Tm/GaP (110) interface by ML-DFT (r2SCAN) → interfacial energy per unit area (γ_int) -3.1 J/m²